Estimates, from a fitted model

Worth remembering: KYSe2 has an ML-estimated band gap of 3.10 eV.

Ru0.89V0.11 (space group P63/mmc) (room temperature) — ML-estimated Debye temperature θ_D: 550 K